A fitted model's guesses for real and hypothetical materials.

- rhombohedral Na2VTe2(0001) [R-3m, No. 166]: ML-r2SCAN+rVV10 E_vac − E_VBM 1.94 eV
- Hf15.4Zr14.3Si5.2O55.3N9.8 glass: ML-r²SCAN (remark: a learned potential made the glass) dielectric constant κ (static) 19.9
- Ta3B2(111)/CdZnTe2(100) [zincblende (110)] stack: ML-r2SCAN+rVV10 with HSE06 band edges (remark: this method failed a lab check) electron injection barrier 0.36 eV
- orthorhombic Ba2NaGa4Cu3(001) [Cmcm, No. 63]: ML-r²SCAN surface energy σ 0.56 J/m²
- Sc6CoInSb [P-6], (0001) surface: ML-r²SCAN WF 3.26 eV
- tetragonal Co2NiMnN [P4/mmm, No. 123]: ML-r²SCAN E_f -0.12 eV atom⁻¹
- amorphous Al2Sr2O5 on GaN: ML-r2SCAN with hybrid band edges (remark: a learned potential made the glass; this method failed a lab check) band offset CBM(Al2Sr2O5) − CBM(GaN) 1.96 eV
- ML phosphorene in contact with Mo(100): ML-r2SCAN+rVV10 unrelaxed work of adhesion 6.31 J/m²
- cubic Cu2ZrIn [Fm-3m, No. 225]: ML-r²SCAN bulk resistivity at room temperature 14.0 μΩ·cm
- film of ZnGeAs2(110) on Al2TiO5(010): ML-r2SCAN+rVV10 with HSE06 band edges band offset VBM(ZnGeAs2) − VBM(Al2TiO5) 3.68 eV
- rhombohedral BaCa7Ge12O32 [R-3m, No. 166]: ML-r²SCAN E_f -2.36 eV atom⁻¹
- cubic lead(IV) sulfide (PbS2) [Pa-3, No. 205], neutral S vacancy defect (Vac_S), sulfur-rich environment: ML-r2SCAN+rVV10 formation enthalpy 0.37 eV
- amorphous Si48Hf32Ti15Bi5 oxide: ML-r2SCAN+rVV10 (remark: a learned potential made the glass) density 4.91 g/cc
- tetragonal Zr4Cr4Si7(100) [I4/mmm, No. 139]: ML-r²SCAN WF 4.17 eV
- rhombohedral LiTa11N12(10-11) [R32, No. 155]: ML-r²SCAN surface energy σ 2.68 J/m²
- YGe(001) on AlN(0001)A: ML-r2SCAN+rVV10 (remark: this method failed a lab check) work of separation per unit area 2.39 J/m²